Machine-learning estimates for materials that may not exist (not first-principles results)

* cubic Co3CrO6 (Ia-3, no. 206): ML-r2SCAN meta-GGA maximum atomic magnetic moment μ_max 2.41 Bohr magnetons